Q: What does ML-r2SCAN with HSE06 band edges give for the LaRu2/6H-SiC(0001) interface (remark: this method failed a lab check)?
A: The n-type SBH is 0.92 eV.

Q: What does ML-r2SCAN+rVV10 give for Ca2SCl2 (P-3m1)?
A: The shear elastic modulus is 15.4 GPa.

Q: What does ML-r2SCAN with HSE06 band edges give for an indium substitutional on silicon in Cu2SiS3 (Cc) (Δμ at the growth limit of lowest defect ΔHf) (remark: further charges may be stable)?
A: The ΔHf (EF = E_VBM + Eg/2) is 0.58 eV.

Q: What does ML-r2SCAN on a learned potential's paths give for titanium vacancy hopping in Ti2O2Cr (Pnnm) (ion charge: 3, path: the easiest)?
A: The migration energy is 1.61 eV.

Q: What does ML-DFT (r2SCAN) give for Hf21Zr7Cu2MoO10 (Pm-3m)?
A: The shear elastic modulus is 84 GPa.

Task: estimate the ML-r2SCAN+rVV10 result for the (1 1 0) face of Tl3NiBiS10 (P212121) (from the bulk band edges).
Answer: IP 4.95 eV

Task: estimate the ML-DFT (r2SCAN) result for a neutral oxygen-site vacancy in Rb3Ac(BO3)2 (P-3m1) (oxygen-rich environment).
Answer: E_f 6.36 eV

Task: estimate the ML-r2SCAN+rVV10 result for NaLi2AcSb2 (P-3m1).
Answer: hole effective mass mp* 0.37 m_0

Q: What does ML-r2SCAN+rVV10 give for a neutral Se vacancy in Sn4GeSe6 (Cc) (Se-rich)?
A: The E_f is 1.26 eV.

Q: What does ML-hybrid DFT (HSE06) give for BaSr2Ti2Zn2B2O11 (P-1)?
A: The estimated Eg is 2.21 eV.

Q: What does ML-DFT (r2SCAN) give for the (1 2 0) face of Mn3CrSe6 (Pmc21)?
A: The surface energy is 0.39 J/m2.

Task: estimate the ML-DFT (r2SCAN) result for BeGa2SnAs4 (I-4).
Answer: formation enthalpy -0.33 eV/atom